compound; symmetry; case; functional; remark; result
Ti4CN; P2/m; neutral vacant Ti site, Ti-rich conditions; ML-r²SCAN; -; defect formation enthalpy ΔHf 4.09 eV
BeB12H12; R-3; -; ML-r²SCAN; -; effective mass of holes 7.6 m0
Hf2Y2O5Se2; I4/mmm; vacant Se site; ML-HSE06; further charges may be stable; donor level (+/0) above Ev 2.21 eV
MoTa2O7; P21/c; -; ML-r²SCAN; -; formation energy -2.78 eV/atom
RhAuO3 (130) surface; Cmcm; -; ML-r²SCAN; -; ionisation energy 5.36 eV
Pd12Sn2Sc11Sr3; P6/mmm; -; ML-r²SCAN; -; formation energy -0.82 eV/atom
SrSiTeO5; C2/c; -; ML-HSE06; -; predicted Eg 4.08 eV
BaZrO3(100)/cubic GeTe(100) junction; -; -; ML-r2SCAN+rVV10 with HSE06 band edges; -; valence band offset (BaZrO3 relative to GeTe) -3.01 eV
silicon (Si); Fd-3m; (111) slab, from the bulk band edges; ML-HSE06; -; ionisation energy 5.24 eV
melt-quenched amorphous Ge51As16Se33 (at.%); -; -; ML-r²SCAN; a learned potential made the glass; static relative permittivity 20.4
CdS/Zn0.375Cd0.5625Mg0.0625Se heterojunction, (110) orientation, at the in-plane lattice constant of GaAs0.3125Sb0.6875; -; -; ML-HSE06 + spin-orbit coupling; this method failed a lab check; valence band offset (CdS relative to Zn0.375Cd0.5625Mg0.0625Se) -0.46 eV
amorphous Ge oxynitride with 14% N; -; -; ML-r2SCAN+rVV10; a learned potential made the glass; Young's modulus of elasticity 57 GPa
melt-quenched amorphous In5As20Se30S45 (at.%); -; -; ML-r2SCAN+rVV10; a learned potential made the glass; dens. 3.53 g/cm3
film of Zr2Ni(101) on ZnSe(100); -; -; ML-r2SCAN+rVV10 with HSE06 band edges; this method failed a lab check; electron Schottky barrier 1.05 eV
In0.375Al0.625Sb/Al0.75Ga0.25Sb heterojunction, (001) orientation, at the in-plane lattice constant of GaAs0.125Sb0.875; -; -; ML-HSE06 + spin-orbit coupling; this method failed a lab check; conduction band offset (Al0.75Ga0.25Sb relative to In0.375Al0.625Sb) 0.03 eV
amorphous Fe42Nb36Zr22 oxide; -; -; ML-r2SCAN with HSE06's shift; "a learned potential made the glass; this method failed a lab check"; predicted Eg (Tauc) 4.08 eV